orthorhombic CuGd₂RbSe₄ (Cmcm) by ML-r2SCAN+rVV10 → modulus of rigidity (G) 28.5 GPa
trigonal Ba₃MgO₉Ta₂ (P3̄m1), nickel substitutional on tantalum by ML-DFT-HSE06 (remark: further charges may be stable) → (0/-) acceptor level above the valence band 0.88 eV
GaN–a-Lu₀.₆P₀.₄O₁.₁₆N₀.₅ interface by ML-r2SCAN with hybrid band edges (remark: a learned potential made the glass; this method failed a lab check) → conduction-band offset ΔEc (Lu₀.₆P₀.₄O₁.₁₆N₀.₅ minus GaN) 2.48 eV
trigonal BrMgO₆Pt (P3̄1c) by ML-DFT-r2SCAN → bulk elastic modulus 129 GPa